Estimated by a model fitted to DFT

β-Ga2O3 (space group C2/m), C on O's site next to interstitial F; ML-predicted HSE06 hybrid DFT; binding energy (positive if they attract) (C_O(0) + F_i(-1) → C_O–F_i(-1)) 0.61 eV
HfO2 (space group Pca21), Al-Sr pair (AlHf–SrHf); surrogate HSE06 hybrid DFT; binding energy (positive if they attract) (between neutral defects) 1.45 eV
monoclinic ZrO2, Be-W pair (BeZr–WZr); ML-estimated HSE06 hybrid DFT; binding energy (positive if they attract) (Be_Zr(0) + W_Zr(+2) → Be_Zr–W_Zr(+2)) 0.53 eV
alpha-quartz SiO2, Sn-Te pair (SnSi–TeO); ML-predicted HSE06 hybrid DFT; binding energy (positive if they attract) (Sn_Si(-1) + Te_O(-1) → Sn_Si–Te_O(-2)) 0.96 eV